Approximate values: calculated results with some random noise added.

In this work, the binding energy E_b for neutral pair from neutral constituents (positive means attraction) for Al on Ti's site next to a vacancy of O in tetragonal SrTiO3 (I4/mcm) (remark: sensitive to the host's soft mode; the perfect host can distort, which the reference lacks) at the approximate HSE06 level is about 3.39 eV.
In the case of Au on Si's site next to P on Si's site in diamond cubic Si (Fd-3m), the binding energy E_b for neutral pair from neutral constituents (positive means attraction) from approximate HSE06 is 1.60 eV.
Turning to the Ga-B pair (Ga_Si–B_Si) in zinc-blende Si0.5Ge0.5 (ordered mixed crystal) (remark: B_Si–Ga_Si(-2) can rearrange into a lower defect; B_Si(-1) can rearrange into a lower defect), the approximate HSE06 binding energy E_b for neutral pair from neutral constituents (positive means attraction) amounts to about 0.06 eV.
Applied to the Zr-Mg pair (Zr_Sc–Mg_Sc) in C-type Sc2O3, approximate HSE06 gives the binding energy E_b for neutral pair from neutral constituents (positive means attraction) as 4.9 eV.
Using approximate HSE06, we find that the binding energy E_b for neutral pair from neutral constituents (positive means attraction) for the Hf-F pair (Hf_In–F_O) in bixbyite In2O3 is about -0.53 eV.
Within the approximate HSE06 approximation, the binding energy E_b for neutral pair from neutral constituents (positive means attraction) for the Si-As pair (Si_Ge–As_Ge) in diamond-cubic Ge (Fd-3m) takes the value -0.2 eV.
According to approximate HSE06, the binding energy E_b for neutral pair from neutral constituents (positive means attraction) for the Y-Al pair (Y_Ge–Al_Ge) in alpha-quartz GeO2 (P3_121) (remark: Al_Ge–Y_Ge can rearrange into a lower defect; Y_Ge can rearrange into a lower defect) equals about 2.35 eV.
Estimated binding energy E_b for neutral pair from neutral constituents (positive means attraction) for Ga on Al's site next to Ga on Al's site in alpha-Al2O3 (R-3c) (approximate HSE06): about -0.12 eV.
Modelling Sn on In's site next to a vacancy of P in zinc-blende InP (F-43m) with approximate HSE06, one finds that the binding energy E_b for neutral pair from neutral constituents (positive means attraction) is about 0.7 eV.
